HfTe2 contact to single-layer SnS2 by ML-r2SCAN+rVV10 with HSE06 band edges (remark: this method failed a lab check) => electron barrier 0.26 eV
TaSe2 contact to single-layer GaTe by ML-r2SCAN+rVV10 with HSE06 band edges (remark: this method failed a lab check) => electron barrier 1.66 eV
Mg(10-10) contact to single-layer PtS2 by ML-r2SCAN+rVV10 with HSE06 band edges (remark: this method failed a lab check) => electron barrier 1.13 eV
VTe2 contact to single-layer GaS by ML-r2SCAN+rVV10 with HSE06 band edges (remark: this method failed a lab check) => electron barrier 1.23 eV
Td-MoTe2 contact to single-layer TiS3 by ML-r2SCAN+rVV10 with HSE06 band edges (remark: this method failed a lab check) => electron barrier 0.35 eV
Re(0001) contact to single-layer antimonene by ML-r2SCAN+rVV10 with HSE06 band edges (remark: this method failed a lab check) => electron barrier 0.76 eV
Mo(111) contact to single-layer PtS2 by ML-r2SCAN+rVV10 with HSE06 band edges (remark: this method failed a lab check) => electron barrier 1.74 eV
VTe2 contact to single-layer WS2 by ML-r2SCAN+rVV10 with HSE06 band edges (remark: this method failed a lab check) => electron barrier 1.06 eV